Calculated results with some random noise added

| Formula | Space group | System | Method | Defect-pair binding energy for La_Hf(-1) + Si_Hf(+1) → La_Hf–Si_Hf(0) [eV] |
|---|---|---|---|---|
| HfO2 | Pca21 | Si substituting for Hf in the first coordination shell of La on the Hf sublattice | approximate HSE06 | 1.07 |